Estimates from a network trained on simulations for known or invented materials (not simulated directly)

- DyPtAl (space group Pnma, no. 62): ML-r2SCAN meta-GGA intrinsic resistivity at 300 K 33.4 micro-ohm cm
- Ca2Rh3Ir (space group P6_3/mmc, no. 194): ML-r2SCAN meta-GGA intrinsic resistivity at 300 K 39.0 micro-ohm cm
- GdYGe (space group I4/mmm, no. 139): ML-DFT (PBEsol) intrinsic resistivity at 300 K 88 micro-ohm cm
- La3Nb8Ni6Pd4 (space group Pm-3m, no. 221): ML-r2SCAN meta-GGA intrinsic resistivity at 300 K 97 micro-ohm cm
- Ni30OsSi9 (space group Pnma, no. 62): ML-DFT (PBEsol) intrinsic resistivity at 300 K 51 micro-ohm cm
- Ta16Ti2Au3C13 (space group P6_3/mmc, no. 194): ML-r2SCAN meta-GGA intrinsic resistivity at 300 K 62 micro-ohm cm
- Sc8TiP6 (space group R-3, no. 148): ML-r2SCAN meta-GGA intrinsic resistivity at 300 K 59 micro-ohm cm
- FeNi (space group Ibam): ML-DFT (PBEsol) intrinsic resistivity at 300 K 2.87 micro-ohm cm